formula, theory, remark, Young's modulus [GPa]
amorphous N41Ba42H17 at 2.554 g/cm³, ML-r2SCAN+rVV10, a learned potential made the glass, 56